Surrogate-model predictions

[estimated r2SCAN+rVV10] orthorhombic perovskite-type CaSnO3(001) covered by Pt(111) (remark: this method failed a lab check: a work of adhesion's change between two substrates): work of interfacial separation per unit area = 1.64 J/m²
[estimated r2SCAN+rVV10] Hf2Ge(101)/AgInO2(01-12) (remark: this method failed a lab check: work of separation): interface separation energy = 2.25 J/m²
[estimated r2SCAN+rVV10] BaO-terminated cubic perovskite-type BaSnO3(001) covered by AgMg(110) (remark: this method failed a lab check: a work of adhesion's change between two substrates): work of interfacial separation per unit area = 0.74 J/m²
[estimated r2SCAN+rVV10] In2Si2O7(110)/cubic CdSe(100): interface separation energy = 0.64 J/m²
[estimated r2SCAN+rVV10] Sc(0001) on SrO(110) (rock salt structure) (remark: this method failed a lab check: a work of adhesion's change between two substrates): work of interfacial separation per unit area = 2.2 J/m²
[estimated r2SCAN+rVV10] Nb(110)/TiAl3(001): interface separation energy = 3.97 J/m²
[estimated r2SCAN+rVV10] I4/mmm NbPd3(101) on Pnma Co2Si(001): interface separation energy = 5.15 J/m²
[estimated r2SCAN+rVV10] orthorhombic perovskite-type SrHfO3(001) covered by Pb(001) (remark: this method failed a lab check: a work of adhesion's change between two substrates): work of interfacial separation per unit area = 0.55 J/m²
[estimated r2SCAN+rVV10] Ba3As14(011)/CaO(100): interface separation energy = 0.16 J/m²
[estimated r2SCAN+rVV10] Cu3Ge(100)/Ti(10-10): interface separation energy = 3.61 J/m²
[estimated r2SCAN+rVV10] Hf(0001)/TiB(101): interface separation energy = 4.97 J/m²
[estimated r2SCAN+rVV10] Mo2N(100)/Sr2Ge(001) (remark: this method failed a lab check: work of separation): interface separation energy = 1.63 J/m²
[estimated r2SCAN+rVV10] YNi2(100)/Mn2Au(001): interface separation energy = 3.19 J/m²
[estimated r2SCAN+rVV10] body-centered cubic W(110)/CrB4(100): interface separation energy = 5.86 J/m²
[estimated r2SCAN+rVV10] YRh2(100)/WS2(0001) (remark: this method failed a lab check: work of separation): interface separation energy = 1.32 J/m²
[estimated r2SCAN+rVV10] PbI2(0001) [4H polytype]/ZrMo2O8(20-1): interface separation energy = 0.28 J/m²